Surrogate-model predictions

With estimated hybrid DFT (HSE06), we obtain for a vacancy–C defect pair (VMg–CO) in rock-salt MgO (remark: shallow levels aren't counted) a transition level ε(+/0) measured from the VBM of 2.72 eV.